## fcc indium, dilute solid solution of chromium
ML-DFT-r2SCAN results
enthalpy of solution from the pure element: 0.77 eV